Formula & Theory & Remark & Schottky barrier Φn [eV] \\
\hline
GaAs(001)/Ag₃In interface & ML-r²SCAN with HSE06 band edges & this method failed a lab check & 0.82 \\
PdAs2 on GaN(10-10) & ML-r²SCAN with HSE06 band edges & this method failed a lab check & 1.22 \\